Rough figures, taken from calculations and perturbed at random

{"formula": "zinc-blende GaAs", "sg": "F-43m", "case": "substitutional O on the As site adjacent to Be at a site normally held by Ga", "xc": "approximate HSE06", "remark": "the host may rearrange around Be_Ga–O_As(-2)", "ε(0/-2) referenced to the valence band edge [eV]": 0.93}
{"formula": "wurtzite AlN", "case": "complex of a H atom at an interstitial site and a H interstitial", "xc": "approximate HSE06", "energy of the +2/0 transition above the valence band top [eV]": 2.03}
{"formula": "zinc-blende GaP", "case": "one N atom in place of a host P atom adjacent to one O atom in place of a host P atom", "xc": "approximate HSE06", "(0/-1) level measured from the valence band maximum [eV]": 0.84}
{"formula": "SiGe, ordered as zinc blende (the real alloy is random)", "case": "nearest-neighbor pair of a Ga_Si substitution and substitutional gallium on the silicon sublattice", "xc": "approximate HSE06", "-1/-2 charge-state transition energy above the VBM [eV]": 0.38}
{"formula": "bixbyite Y2O3", "case": "Si_Y substitutional defect and Hf occupying one Y site side by side", "xc": "approximate HSE06", "ε(+2/0) referenced to the valence band edge [eV]": 4.44}
{"formula": "beta-Si3N4", "sg": "P63/m", "case": "oxygen at a nitrogen site beside carbon in place of one silicon atom", "xc": "approximate HSE06", "transition level for -1/-2 relative to the VBM [eV]": 4.98}
{"formula": "4H-SiC", "sg": "P63mc", "case": "S on C's site next to Si on C's site", "xc": "approximate HSE06", "+1/0 charge-state transition energy above the VBM [eV]": 3.04}
{"formula": "α-Al2O3", "case": "Mg_Al substitutional defect adjacent to the Mg-on-Al substitution", "xc": "approximate HSE06", "-1/-2 charge-state transition energy above the VBM [eV]": 1.88}